Estimated by a model fitted to DFT

ML-r²SCAN+rVV10 run on InF3(11-20) (R-3c) covered by WSe2(0001) (P63/mmc) finished: ideal work of separation (W_sep) = 0.32 J m-2